Surrogate-model predictions

wurtzite BeO, interstitial vanadium diffusion, 3+ charge state
functional: ML-DFT (r2SCAN)
migration barrier: 1.87 eV

rutile TiO2 (space group P42/mnm), first-neighbour pair formed by the Cl-on-O substitution and Ti occupying one O site
functional: ML-estimated HSE06
remark: shallow levels aren't counted
position of the +7/+5 level above the VBM: 1.83 eV

HfZrO4 (space group Pc), B in place of one Hf atom next to a Ca atom occupying a Zr site, an ordered alloy
functional: ML-predicted HSE06
binding energy, neutral complex from neutral partners: 1.48 eV

monoclinic HfO2, one Li atom in an interstitial position adjacent to an extra O atom between lattice sites
functional: surrogate HSE06
remark: shallow levels aren't counted
depth of the +1/-1 level below the CBM: 3.57 eV

monoclinic ZrO2, nearest-neighbour pair of Si substituting for Zr and Se on the O sublattice
functional: ML-predicted HSE06
remark: shallow levels aren't counted
CBM-referenced depth of ε(0/-2): 0.16 eV

cubic BN, complex of potassium at a boron site and zinc on the boron site
functional: ML-HSE06
remark: shallow levels aren't counted
+1/0 thermodynamic level (from VBM): 0.85 eV

diamond-cubic Ge (space group Fd-3m), Pd at a site normally held by Ge next to Si on the Ge sublattice
functional: ML-estimated HSE06
binding energy with the Fermi level at the valence band's top: 0.01 eV

C54 TiSi2, Mn substituting Si and migrating via a Si vacancy
functional: ML-estimated r2SCAN
long-range migration barrier: 1.3 eV

GaSb-I, Ni at a site normally held by Ga paired with As occupying one Sb site at nearest-neighbour distance
functional: estimated HSE06
binding energy (Fermi level at the conduction band's bottom): 0.04 eV

wurtzite ZnO, 1NN complex of one Ge atom in place of a host Zn atom with La at a site normally held by Zn
functional: ML-estimated HSE06
pair binding energy at total charge +1: 0.2 eV

Y2O3, Sc interstitial [+3], bixbyite
functional: ML-HSE06
diffusion barrier: 1.68 eV

wurtzite GaN, nearest-neighbour pair of Zr occupying one Ga site and La at a site normally held by Ga
functional: surrogate HSE06
reaction energy gain for La_Ga(0) + Zr_Ga(+1) → La_Ga–Zr_Ga(+1): 0.11 eV

4H-SiC (space group P63mc), Sn occupying one Si site directly beside a single K interstitial
functional: ML-predicted HSE06
binding energy (positive if they attract) (Fermi level at the valence band's top): 0.11 eV

silicon, Ag atom at an interstitial site in charge state 0
functional: surrogate HSE06
migration energy: 0.32 eV

Si2N2O (space group Cmc21), complex of boron at a silicon site and hafnium at a silicon site
functional: surrogate HSE06
binding energy for E_F pinned at mid-gap: 0.38 eV

NiSi2, Ca on Ni moving with a neighbouring V_Ni, fluorite-type
functional: estimated r2SCAN
migration energy: 3.23 eV